{"formula": "monolayer PtTe2 supported on TiSe2", "xc": "ML-r²SCAN+rVV10", "unrelaxed interfacial cleavage energy [J/m^2]": 0.30}
{"formula": "monolayer GaTe supported on Ti3C2Cl2", "xc": "ML-r²SCAN+rVV10", "unrelaxed interfacial cleavage energy [J/m^2]": 0.21}
{"formula": "monolayer α-In2Se3 (octahedral In down) supported on ZrSiS", "xc": "ML-r²SCAN+rVV10", "unrelaxed interfacial cleavage energy [J/m^2]": 0.33}
{"formula": "monolayer α-In2Se3 (tetrahedral In down) supported on TiC (100)", "xc": "ML-r²SCAN+rVV10", "unrelaxed interfacial cleavage energy [J/m^2]": 0.34}